# Estimates from a network trained on simulations for known or invented materials (not first-principles results)

Task: estimate the ML-r²SCAN with hybrid band edges result for amorphous Y0.9La0.1O1.5 on 4H-SiC (remark: a learned potential made the glass; this method failed a lab check).
Answer: electron barrier height -0.14 eV

Q: What does ML-DFT (r2SCAN) give for a Fe₃Ta/a-Al₂O₃ gate stack (remark: a learned potential made the glass)?
A: The unrelaxed W_ad is 2.49 J m⁻².

Q: What does ML-DFT (r2SCAN) give for glassy SiO₂-Ta₂O₅-MgO (molar ratio 52.4:19:28.6) (remark: a learned potential made the glass)?
A: The predicted band gap (tail states included) is 3.90 eV.

Task: estimate the ML-r²SCAN+rVV10 result for TiN(001) on a ScB₂(10−11) substrate (remark: this method failed a lab check).
Answer: work of separation (WoS) 1.85 J m⁻²

Q: What does ML-r²SCAN+rVV10 with HSE06 band edges give for Co(0001) on a SrO(110) substrate?
A: The Schottky barrier to the conduction band is 1.56 eV.

Q: What does ML-r²SCAN+rVV10 with HSE06 band edges give for a Ta₂N(10-10) (P-31m)/RuS₂(100) (Pa-3) stack (remark: this method failed a lab check)?
A: The Schottky barrier to the conduction band is 0.15 eV.

Q: What does ML-r²SCAN+rVV10 give for the (001) surface of TiCuAg2 in Pmmn?
A: The surface energy σ is 1.53 J m⁻².

Q: What does ML-r²SCAN+rVV10 give for Cu(111) on a CaTiO₃(100) substrate (remark: this method failed a lab check)?
A: The work of separation (WoS) is 0.92 J m⁻².

Q: What does ML-r²SCAN+U give for Sr₃CoBiO₆ in R3?
A: The hole effective mass m_h* is 4.8 m_e.

Q: What does ML-r²SCAN on a learned potential's paths give for Cr migration by the vacancy mechanism in TiCr5P3 in I-4 (path: the easiest)?
A: The diffusion barrier is 1.83 eV.

Q: What does ML-r²SCAN with HSE06's shift give for amorphous Zn71Hf15Al14 oxide (remark: a learned potential made the glass; this method failed a lab check)?
A: The predicted E_Tauc is 3.15 eV.

Task: estimate the ML-DFT (r2SCAN) result for glassy Se₇₅Al₁₇S₈ (remark: a learned potential made the glass).
Answer: total dielectric constant (electronic + ionic) 8.7

Q: What does ML-r²SCAN and r²SCAN+rVV10 give for cesium pentafluorotellurate(IV) in Pbcm?
A: The high-frequency dielectric constant is 2.24.

Task: estimate the ML-DFT (r2SCAN) result for CsSr₂Mg₃IrS₇ in P-3m1.
Answer: isotope-pure κ_ph at T = 300 K, averaged over directions (BTE, r2SCAN) 4.0 W m⁻¹ K⁻¹

Task: estimate the ML-DFT (r2SCAN) result for an amorphous SiO₂/HfO₂ stack with an oxide layer whose cations are 50% bismuth and 50% uranium (remark: a learned potential made the glass; this method failed a lab check; the HfO2 is largely crystalline).
Answer: threshold voltage shift ΔV_th -0.387 V

Q: What does ML-r²SCAN with HSE06 band edges give for a Pd₅In₃/AlGaN₂(0001) Schottky junction (remark: this method failed a lab check)?
A: The Schottky barrier to the conduction band is 1.78 eV.